Machine-learning estimates for real and hypothetical materials.

NiMoO4 (C2/m), Ce on Mo's site by an ML model of the study of a defect (r²SCAN, against HSE06's band edges) (remark: further charges may be stable) → defect's formation energy in mid-gap, under the growth that favours it 4.30 eV
ordered In0.5Al0.5P (I-42d), Sb on the In site (SbIn), under the most favorable growth conditions for the defect by ML-r²SCAN with HSE06 band edges (remark: further charges may be stable) → formation energy with Fermi level in mid gap 1.52 eV